Estimates for ideal, clean interfaces

* rhombohedral molybdenum disulfide (0001) on an aluminum nitride (0001)B substrate: ML-r2SCAN+rVV10 ideal work of separation 0.68 J/m²
* TaRu(110) on a platinum(100) substrate: ML-r2SCAN+rVV10 ideal work of separation 6.38 J/m²
* ScNi2(110) on an InGaAs2(100) [zincblende (110)] substrate: ML-r2SCAN+rVV10 (remark: this method failed a lab check: work of separation) ideal work of separation 2.8 J/m²
* I4/mmm TaNi2(001) on Pnma GeSe(100): ML-r2SCAN+rVV10 (remark: this method failed a lab check: work of separation) ideal work of separation 2.17 J/m²
* molybdenum digermanide (100) on a RbTmO2(10-11) substrate: ML-r2SCAN+rVV10 (remark: this method failed a lab check: work of separation) ideal work of separation 0.72 J/m²
* lanthanum(001) in contact with molybdenum disilicide-type molybdenum disilicide (001): ML-r2SCAN+rVV10 (remark: this method has passed no lab check, and failed one on pairs that react) ideal work of separation 3.22 J/m²
* iridium triphosphide (100) on a sodium chloride (100) substrate: ML-r2SCAN+rVV10 ideal work of separation 0.26 J/m²
* ZrRu(100) on a cubic copper(I) iodide (100) substrate: ML-r2SCAN+rVV10 (remark: this method failed a lab check: work of separation) ideal work of separation 1.88 J/m²
* hexagonal yttrium disilicide (11-20) on a nickel disilicide (110) substrate: ML-r2SCAN+rVV10 ideal work of separation 1.46 J/m²
* β-Co(111) on a CoGa3(111) substrate: ML-r2SCAN+rVV10 ideal work of separation 3.16 J/m²
* Co2MnSi(110) on a Sr3Ti2O7(001) substrate: ML-r2SCAN+rVV10 (remark: this method failed a lab check: work of separation) ideal work of separation 0.88 J/m²
* Ti5Si4(101) on an YNiBi(110) substrate: ML-r2SCAN+rVV10 (remark: this method failed a lab check: work of separation) ideal work of separation 2.41 J/m²
* zirconium disilicide (001) on a hexagonal yttrium disilicide (11-20) substrate: ML-r2SCAN+rVV10 ideal work of separation 1.65 J/m²
* silver(111) on a pentaniobium trisilicide (101) substrate: ML-r2SCAN+rVV10 ideal work of separation 2.45 J/m²
* Fm-3m K2PtCl6(100) on P-421m BaS3(001): ML-r2SCAN+rVV10 ideal work of separation 0.28 J/m²
* CuAl(11-2) on an YZn(110) substrate: ML-r2SCAN+rVV10 ideal work of separation 2.79 J/m²
* gallium arsenide (111)B on a SrMg2As2(0001) substrate: ML-r2SCAN+rVV10 ideal work of separation 1.27 J/m²
* praseodymium(0001) on a protactinium nitride (111) substrate: ML-r2SCAN+rVV10 ideal work of separation 2.42 J/m²
* R-3m As(0001) on Fm-3m InTe(100): ML-r2SCAN+rVV10 ideal work of separation 0.35 J/m²
* yttrium fluorosulfide (10-10) on a KTbS2(10-14) substrate: ML-r2SCAN+rVV10 ideal work of separation 0.51 J/m²
* FeNi3(111) on a hexagonal boron nitride (0001) substrate: ML-r2SCAN+rVV10 (remark: this method failed a lab check: work of separation) ideal work of separation 1.12 J/m²
* I4/mmm In(001) on Fm-3m HoS(100): ML-r2SCAN+rVV10 ideal work of separation 1.08 J/m²
* gadolinium vanadate (110) on a Ba2BiSbO6(10-11) substrate: ML-r2SCAN+rVV10 ideal work of separation 0.94 J/m²
* NdGa2(10-11) on a tin(100) substrate: ML-r2SCAN+rVV10 ideal work of separation 1.63 J/m²
* P21/m HfTe3(001) on R-3 Pd20Te7(01-12): ML-r2SCAN+rVV10 ideal work of separation 0.99 J/m²
* R-3m PtCoO2(0001) on Pna21 BeSiN2(100): ML-r2SCAN+rVV10 (remark: this method failed a lab check: work of separation) ideal work of separation 4.74 J/m²
* P42/mnm V8N(100) on P4/mmm TaRu(101): ML-r2SCAN+rVV10 ideal work of separation 5.61 J/m²
* tantalum monoboride (001) on an Ag3Sn(021) substrate: ML-r2SCAN+rVV10 ideal work of separation 2.63 J/m²
* hexagonal molybdenum ditelluride (0001) on an actinium oxychloride (001) substrate: ML-r2SCAN+rVV10 ideal work of separation 0.23 J/m²
* lithium(100) on a vanadium phosphide (10-10) substrate: ML-r2SCAN+rVV10 ideal work of separation 2 J/m²
* Fdd2 Y3Ge5(001) on F-43m NiMnSb(100): ML-r2SCAN+rVV10 ideal work of separation 2.99 J/m²
* Cu(111) on PdCoO2(01−12) (delafossite structure): ML-r2SCAN+rVV10 (remark: this method has passed no lab check, and failed one on pairs that react) ideal work of separation 2.13 J/m²